Estimates, from a fitted model

Each compound, then its ML-estimated modulus of elasticity [GPa]
HfZrMoC3 = 430
Si5Ru4Fe = 286
BaCr4Se7 = 80
Fe2Pr2Ge2C = 135
Nb0.9Co0.1C0.964 = 432
ZrVCN = 397
Zr0.9Nb0.1C = 413
orthorhombic CaBi (Pbca) = 49.3
CsRu2Sb2 = 55
Ba2Tl2S5 = 39.5
Yb2Sm2Mn3P7Au10 = 94
Hf0.37Mn0.63 = 203
C6H7O4NIF = 14.5
Ti0.36V0.64C = 479
Hf0.06Ti0.94 = 118
Ba3BiAl = 32.9
H4C3SN3 = 12.1
HfSiS4 = 68
Hf0.4Nb0.6B = 448
Na2TlH6O = 22.7
DyFe2.27Al0.73 = 135
SrNiPdO4 = 133
Im-3m CeV = 49.9
TiB1.9306O0.0394 = 571
BSnMo = 250
Ge0.4Si0.6O2 = 87
P42/mnm TaNbTb2O8 = 187
Zr3Au11 = 122
Sr2CaN2 = 76
ZrGeMo2 = 276
CCr0.89Ta0.11 = 403
Dy2FeGa3 = 140